Source of all values: a machine-learned model estimating the named method's output, not calculations or measurements. Some random noise has been added.

The value we adopt for the ML-predicted HSE06 binding energy (positive if they attract) (between neutral defects) of a pair made of manganese in an interstitial position and titanium in an interstitial position in θ-alumina (No. 12) is 2.63 eV.
The ML-predicted HSE06 binding energy E_b (> 0 is attractive) for neutral pair from neutral constituents for a missing N atom paired with Al at the Si position in Si2N2O (Cmc21) is 2.7 eV.
Next is Ba on Si's site next to Bi on C's site in 4H-SiC (P63mc), where ML-predicted HSE06 puts the binding energy (positive if they attract) (between neutral defects) at about 1.95 eV.
ML-predicted HSE06 puts the binding energy (positive if they attract) (between neutral defects) for the (Mn_i + Ta_Ge) complex in quartz-type GeO2 at 0.5 eV.
For one Ru atom adsorbed on the sheet and one F atom in place of a host Se atom in adjacent positions in the 1L-MoSe$_{2}$ lattice, we find the ML-predicted HSE06 neutral-pair binding energy to be about 1.7 eV.
When a Sb–H defect pair ($\mathrm{Sb_{La}}$–$\mathrm{H_{i}}$) in hexagonal lanthanum oxide is treated with ML-predicted HSE06, the complex binding energy (energy cost of separating the pair) for neutral pair from neutral constituents is 1.4 eV.
Within ML-predicted HSE06, the association energy (neutral pair from neutral constituents, isolated defects minus complex) for a nearest-neighbor V_{N}–Ru_{i} pair in h-boron nitride comes to 5.4 eV.
The binding energy (positive if they attract) (between neutral defects) for Br on As's site next to interstitial Zn in B3 AlAs, according to ML-predicted HSE06, is 0.7 eV.
